Machine-learning estimates.

When rhombohedral Sc4Bi3Te [R-3m, No. 166] is calculated with ML-r²SCAN, the plasma frequency is 2.94 eV.